Machine-learning estimates for materials that may not exist

[ML-DFT (r2SCAN)] RhSn on O-terminated diamond(111): interfacial energy per unit area (γ_int) = -2.11 J/m²
[ML-DFT (r2SCAN)] LaIr5 on SiGe(110): interfacial energy per unit area (γ_int) = -1.29 J/m²